Estimates, from a fitted model

Columns: ML-estimated ionization energy [eV]; ML-estimated shear modulus G [GPa]; ML-estimated band gap [electron-volts]
CoBaSeF is 4.0 28 1.32
NaCl0.97Br0.03 (No. 225) is 8.2 14 8.23
CaSrGeGaN is 3.1 40 0.74
Cs4Cl7 is 6.8 4.4 3.54
Zn1.41Sn0.59N2 is 5.7 72 1.42
CuPbSF is 5.2 27 1.84
ZnLi4P2 is 4.3 27 1.87
Bi2NdCs4Br13 is 6.8 7.2 2.75
Si9C3N16 is 7.5 59 5.43
InK3SbAs is 2.8 10 0.88
NiAsS3 is 6.2 25 1.28
TeCl2 is 6.6 8 2.32
Rb3P2Cl9 (No. 164) is 6.4 7.5 3.19
Rb2Ga12Se19 (R-3) is 6.1 18 2.36
CaBaSeF is 3.9 27 2.83
SnKP is 4.0 18 1.06
Cu0.973Na0.027I is 5.6 13 3.04
AuSrSeF is 5.4 26 1.86
Hg3SrS4 is 6.5 18 1.93
TlK2Sb is 2.9 9 0.68
TeH5N2SnCl3 is 6.4 7.5 2.52
ClH6NSnS3 is 6.6 9 2.89
NbHBr6 is 7.3 6.7 2.15
ZnH4C3SIGa3 is 6.1 12 3.13
Sn0.85Zr0.15O2 is 8.8 100 4.13
Bi3SmS6 is 5.8 25 0.93
Zn0.99Cd0.01S is 7.2 32 3.63
AgCdSeF is 6.1 20 1.84